Machine-learning estimates, not calculations

zircon, ZrSiO4, N substituting for O paired with substitutional Li on the Zr site at nearest-neighbour distance | ML-estimated HSE06 | energy lowering upon pairing, Li_Zr(0) + N_O(+4) → Li_Zr–N_O(+4) 4.9 eV